Crystal & Symmetry & Case & Functional & Remark & Result \\
\hline
amorphous B43Al37P20 oxide & - & - & ML-DFT (r2SCAN) & a learned potential made the glass & dielectric constant κ (static) 4.6 \\
OsTi$_5$Pd$_6$ intermetallic & C2/m, #12 & - & ML-DFT (r2SCAN) & - & formation energy -0.6 eV atom⁻¹ \\
K2MgSnO4 & I-4 & - & ML-DFT (r2SCAN) & - & CBM effective mass 0.5 m_0 \\
YLa$_2$As$_3$S$_{12}$ & I4$_1$/acd, #142 & Cl substitutional on S (Cl$_{S}$) & ML-r2SCAN+rVV10 with HSE06 band edges & further charges may be stable & (1+/0) defect level above the top of the valence band 1.5 eV \\
InOI in bilayer form & - & - & ML-r2SCAN+rVV10 & this method failed a lab check & work of separation 0.23 J/m^2 \\
glassy Ge$_{18}$Se$_{31}$Si$_5$Te$_{46}$ & - & - & ML-DFT (r2SCAN) & a learned potential made the glass & dielectric constant κ (static) 15 \\
Sc4SeO5 & C2/m & interstitial Sc & ML-hybrid DFT (HSE06) & further charges may be stable & (1+/0) defect level above the top of the valence band 2.1 eV \\
magnesium zinc oxide (Mg$_2$ZnO$_3$) & P$\bar{3}$m1, #164 & Li substitutional on Mg (Li$_{Mg}$) & ML-r2SCAN with HSE06 band edges & further charges may be stable & (0/1-) defect level above the top of the valence band 0.9 eV \\
LaPtAg intermetallic & P$\bar{6}$m2, #187 & - & ML-DFT (r2SCAN) & - & bulk modulus B 89 GPa \\
copper(II) selenide & Cmcm, #63 & copper–selenium anti-site defect pair, charge: 0 & ML-DFT (r2SCAN) & - & formation energy of a close antisite pair 2.1 eV \\
calcium magnesium tin germanide (CaMg$_2$SnGe$_2$) & Cmcm, #63 & (111) face & ML-r2SCAN+rVV10 & - & electron work function 3.7 eV \\
Zr8CoMn2N8 & C2/m & - & ML-DFT (r2SCAN) & - & unscreened plasma frequency 2.3 eV \\
silver cadmium indium sulfide (AgCdInS$_3$) & Cm, #8 & (010) face & ML-r2SCAN+rVV10 & - & ionization potential (IP) 6.0 eV \\
Na2HfSe3 & C2/m & Na and Hf on each other's sites, charge: 0 & ML-DFT (r2SCAN) & - & formation energy of a close antisite pair 1.1 eV \\
Sc6InP2Se3 & C2/m & - & ML-hybrid DFT (HSE06) & - & estimated band gap 0.0 eV \\
LaPd4Ge12 & Im-3 & Ge and Pd on each other's sites, charge: 0 & ML-DFT (r2SCAN) & - & formation energy of a close antisite pair 1.1 eV \\